Ga2Ge (P2/m) by ML-r2SCAN meta-GGA → intrinsic resistivity at 300 K 18.9 μΩ cm
TiIr3 on In2AsP(001) by ML-r2SCAN meta-GGA → interface energy per unit area 0.75 J/m^2